Neural-network predictions for possibly hypothetical materials (not first-principles results):

TiMn4Ga3 in I4/mmm
functional: ML-r2SCAN
predicted E_gap: 0.00 eV

film of hexagonal Zr(0001) on chalcopyrite AgInTe2(110)
functional: ML-r²SCAN+rVV10
remark: this method failed a lab check
work of interfacial separation: 2.13 J/m^2